Estimated by a model fitted to DFT

| compound | theory | remark | work per unit area to separate the interface into two free surfaces [J/m^2] |
|---|---|---|---|
| Pm-3m TiIr3(111) on Pm-3n V3Ge(100) | ML-r²SCAN+rVV10 | - | 5.09 |
| ZnSnF$_{6}$(01$\bar{1}$2) (R$\bar{3}$)/B$_{6}$As(10$\bar{1}$1) (R$\bar{3}$m) interface | ML-r²SCAN+rVV10 | - | 1.72 |
| BaZnOS(110) (Cmcm)/ScPO$_{4}$(100) (I4$_{1}$/amd) interface | ML-r²SCAN+rVV10 | - | 1.01 |
| Co$_{2}$FeAl(111) (Fm$\bar{3}$m)/LiF(100) (Fm$\bar{3}$m) interface | ML-r²SCAN+rVV10 | this method failed a lab check: work of separation | 0.33 |
| AlGaAs$_{2}$(100) (P$\bar{4}$m2) [zincblende (110)]/MgSiN$_{2}$(010) (Pna2$_{1}$) interface | ML-r²SCAN+rVV10 | - | 1.03 |
| PtIn$_{2}$(110) (Fm$\bar{3}$m)/Sr$_{3}$V$_{2}$O$_{8}$(01$\bar{1}$2) (R$\bar{3}$m) interface | ML-r²SCAN+rVV10 | this method failed a lab check: work of separation | 0.65 |
| VH$_{2}$(111) (Fm$\bar{3}$m)/V$_{6}$C$_{5}$(0001) (P3$_{1}$12) interface | ML-r²SCAN+rVV10 | - | 4.54 |
| YNi$_{2}$(111) (Fd$\bar{3}$m)/VB(010) (Cmcm) interface | ML-r²SCAN+rVV10 | - | 3.65 |